Estimates for ideal, clean interfaces

crystal	theory	remark	result
Ta2Te3 (20-1)/HoRh (100)	surrogate r2SCAN+rVV10	-	interface separation energy 1.72 J/m²
tungsten mononitride (0001)/Ca2ZnN2 (001)	surrogate r2SCAN+rVV10	this method failed a lab check: work of separation	interface separation energy 2.17 J/m²
hafnium monosilicide (001)/rhombohedral alumina (01-12)	surrogate r2SCAN+rVV10	this method failed a lab check: work of separation	interface separation energy 1.02 J/m²
vanadium pentoxide (001)/praseodymium oxysulfide (0001)	surrogate r2SCAN+rVV10	-	interface separation energy 0.96 J/m²
hexagonal cobalt (10-10)/SrZn2P2 (0001)	surrogate r2SCAN+rVV10	this method failed a lab check: work of separation	interface separation energy 2.09 J/m²
Fd-3m Pd13Te3(111) on F-43m GaSb(111)B	surrogate r2SCAN+rVV10	this method failed a lab check: work of separation	interface separation energy 2.74 J/m²
Co2MnSi (111)/AlTi4N3 (0001)	surrogate r2SCAN+rVV10	-	interface separation energy 4.89 J/m²
pentamolybdenum trisilicide (110)/dicobalt boride (101)	surrogate r2SCAN+rVV10	-	interface separation energy 4.88 J/m²
CZTS (100)/germanium monosulfide (001)	surrogate r2SCAN+rVV10	-	interface separation energy 0.58 J/m²
tantalum dioxide (110)/BaAg5 (10-10)	surrogate r2SCAN+rVV10	-	interface separation energy 1.26 J/m²
La(001) on MoO2(−101) (tugarinovite structure)	surrogate r2SCAN+rVV10	this method has passed no lab check, and failed one on pairs that react	work of interfacial separation per unit area 2.93 J/m²
aluminum (110)/Cu2CdSnTe4 (001)	surrogate r2SCAN+rVV10	this method failed a lab check: work of separation	interface separation energy 0.86 J/m²
arsenic (0001)/zirconium monogermanide (110)	surrogate r2SCAN+rVV10	-	interface separation energy 1.03 J/m²
lanthanum indate (001)/copper indium sulfide (101)	surrogate r2SCAN+rVV10	-	interface separation energy 1.33 J/m²
Cmcm NbB(010) on Pm-3m RuAl(100)	surrogate r2SCAN+rVV10	-	interface separation energy 5.55 J/m²
YCuO2 (11-22)/copper gallium oxide (01-12)	surrogate r2SCAN+rVV10	-	interface separation energy 1.17 J/m²
silver metagermanate (001)/Na2HgO2 (001)	surrogate r2SCAN+rVV10	-	interface separation energy 0.65 J/m²
AuSn4 (010)/Sc3InN (110)	surrogate r2SCAN+rVV10	-	interface separation energy 2.03 J/m²
technetium (10-10)/cubic germanium telluride (100)	surrogate r2SCAN+rVV10	this method failed a lab check: work of separation	interface separation energy 2.64 J/m²
NbIr3 (100)/sodium fluoride (100)	surrogate r2SCAN+rVV10	this method failed a lab check: work of separation	interface separation energy 0.69 J/m²
gadolinium antimonide (100)/tantalum diboride (10-12)	surrogate r2SCAN+rVV10	-	interface separation energy 2.49 J/m²
zirconium ditelluride (0001)/barium stannate (100)	surrogate r2SCAN+rVV10	this method failed a lab check: work of separation	interface separation energy 0.37 J/m²
Sc3InN (110)/potassium bismuthide (0001)	surrogate r2SCAN+rVV10	this method failed a lab check: work of separation	interface separation energy 0.85 J/m²
P3121 IrGe4(10-10) on Pmn21 AgCu2PS4(010)	surrogate r2SCAN+rVV10	this method failed a lab check: work of separation	interface separation energy 1.01 J/m²
hexagonal gallium nitride (10-10)/barium selenide (100)	surrogate r2SCAN+rVV10	-	interface separation energy 0.7 J/m²
tin (100)–divanadium carbide (111) interface	surrogate r2SCAN+rVV10	this method has passed no lab check, and failed one on pairs that react	work of interfacial separation per unit area 2.48 J/m²
Pm-3m Ti3AlC(100) on R-3m CuRhO2(01-12)	surrogate r2SCAN+rVV10	this method failed a lab check: work of separation	interface separation energy 4.05 J/m²
molybdenum phosphide (10-10)/barium hexafluorostannate (11-20)	surrogate r2SCAN+rVV10	this method failed a lab check: work of separation	interface separation energy 0.3 J/m²
Co2MnAl (111)/Ti2GaC (0001)	surrogate r2SCAN+rVV10	-	interface separation energy 4.85 J/m²
AuSn (0001)/Y2BiO2 (103)	surrogate r2SCAN+rVV10	-	interface separation energy 1.28 J/m²
praseodymium nitride (100)/cobalt(II) oxide (100)	surrogate r2SCAN+rVV10	-	interface separation energy 1.11 J/m²
YCu5 (0001)/CaZn2As2 (0001)	surrogate r2SCAN+rVV10	this method failed a lab check: work of separation	interface separation energy 1.77 J/m²